Estimates, from a fitted model

Columns: ML-estimated band gap energy [eV]; ML-estimated optical dielectric constant; ML-estimated bulk modulus [GPa]; ML-estimated average atomic volume [Å³]; ML-estimated linear thermal expansion coefficient [ppm/°C]
CsTl₀.₃₅₆Rb₀.₅₃₄Cl₃ = 3.1, 2.72, 13.3, 33.7, 36.5
Ga₅Sb₃Te₃ = 0.9, 11.9, 46.3, 29.1, 8.7
Sm2CrSbO7 = 2.8, 4.17, 187, 12.27, 7.6
Zn0.74S0.55Ga0.45P0.26 = 2.1, 7.4, 63, 20.0, 9.7
Al₀.₉₈In₀.₀₂P = 2.5, 7.4, 89, 20.6, 3.5
C2/m Ba₂Ti₄Cl₂O₉ = 3.3, 4.16, 74, 15.03, 11.7
Cs₂AgBiBr₅.₄I₀.₆ = 2.2, 4.77, 22.5, 37.0, 25.7
Hg₂SiSe₄ = 1.6, 8.4, 40.9, 25.6, 9.9
Rb₄AlF₇ = 9.6, 1.95, 35.3, 18.21, 26.9
FeAsS₃ = 1.1, 8.5, 32.9, 20.1, 15.5
Sc2O2.85Se0.15 = 4.8, 4.30, 174, 12.15, 9.0
TiOF = 1.5, 4.12, 125, 11.23, 12.5
CsBi₂Br₇ = 2.6, 4.56, 12.5, 36.2, 32.0